Estimates from a network trained on simulations.

[ML-DFT-r2SCAN] Ba2YKO6 [R-3], (11-20) surface, from the bulk band edges: IP = 4.67 eV
[ML-DFT-r2SCAN] Be2WSiN4 [R3m], (11-20) surface, from the bulk band edges: IP = 4.56 eV
[ML-DFT-HSE06] monoclinic Mg3SeS2 [Cc], (2 2 -1)-oriented surface, from the bulk band edges: IP = 7.00 eV
[ML-DFT-r2SCAN] orthorhombic strontium borohydride [Pbcn], (0 0 1)-oriented surface, from the bulk band edges: IP = 7.74 eV
[ML-r2SCAN+U] InSb2O4Cl [P4/mmm], (100) surface, from the bulk band edges: IP = 6.23 eV
[ML-DFT-HSE06] tetragonal Zr3Pd4Bi2Ag2 [I-42m], (0 0 1)-oriented surface, from the bulk band edges: IP = 4.32 eV
[ML-DFT-HSE06] CdZn3Te4 [I-42m], (102) surface, from the bulk band edges: IP = 5.65 eV
[ML-r2SCAN+rVV10] Rb5HCl4 [Immm], (121) surface, from the bulk band edges: IP = 4.24 eV
[ML-DFT-HSE06] orthorhombic RbK2H3 [Immm], (1 2 1)-oriented surface, from the bulk band edges: IP = 4.14 eV
[ML-DFT-r2SCAN] monoclinic BiCd2AlO6 [C2], (1 1 2)-oriented surface, from the bulk band edges: IP = 6.98 eV
[ML-DFT-HSE06] monoclinic Y2ZnHfSe6 [P21/c], (0 1 0)-oriented surface, from the bulk band edges: IP = 6.16 eV
[ML-DFT-HSE06] monoclinic Mg2VBr6 [C2/m], (1 3 1)-oriented surface, from the bulk band edges: IP = 6.69 eV
[ML-DFT-HSE06] tetragonal AgHg2BSe4 [I-4], (1 0 1)-oriented surface, from the bulk band edges: IP = 5.73 eV
[ML-DFT-r2SCAN] Sr3GdAu3O13 [P63/mmc], (0001) surface, from the bulk band edges: IP = 5.57 eV
[ML-r2SCAN+U] monoclinic CuCdCr2O8 [C2/m], (1 1 2)-oriented surface, from the bulk band edges: IP = 7.55 eV
[ML-DFT-r2SCAN] monoclinic ZnNbO3F [C2/m], (0 1 0)-oriented surface, from the bulk band edges: IP = 7.56 eV